Estimates, from a fitted model

For each compound: ML-estimated bulk modulus [gigapascals]; ML-estimated shear modulus [GPa]; ML-estimated formation enthalpy [eV/atom]
GaFeTi, 138 71 -0.42
FeNb2S, 188 84 -0.56
Al1.002Fe0.003HO1.25S0.75, 48.1 30.9 -2.0
EuI6O10, 39.9 19.2 -0.9
Ti2.77Zr0.23SiC2, 181 140 -0.9
Ba4O9P2, 70 32.2 -3.2
Mn0.2Al0.8Ni3, 182 83 -0.38
BiBe, 53 31.2 0.14
WIr2O6 (P-1), 263 91 -1.4
SrSc0.6Al0.4Ge, 53 37.5 -0.71
SrFePF, 76 43.9 -2.1
Al6P, 81 40.0 -0.14
DyBPt3, 190 77 -0.9
Bi2CuTe4, 34.4 15.5 -0.20
YbBS3, 58 26.7 -1.4
ErHfC2, 183 123 -0.80
SiC1.017Mn0.0105Al0.0045, 212 177 -0.34
CuF, 62 14.3 -1.2
HoAsSr2O6, 148 77 -3.0
TiMg2, 59 33.7 -0.01
Ge0.9975B0.0025, 74 50 -0.02
PbMnCa3O6, 122 65 -2.6
RbTe2O6, 107 48.9 -1.3
OsS3, 70 49.7 -0.43
ReNi22 (Fd-3m), 207 86 0.00
TbPS, 96 57 -1.8
Sn2Ag6Se7, 38.2 11.5 -0.27
Sr1.98Ca0.02NiGe2O7 (P-421m), 94 37.6 -2.4
CeMg6 (Pm-3m), 39.9 23.1 -0.08
MoC (molybdenum monocarbide) (P-6m2), 357 252 -0.21
AgHo(CO3)2, 83 30.2 -2.0
V0.59B2W0.41, 288 233 -0.56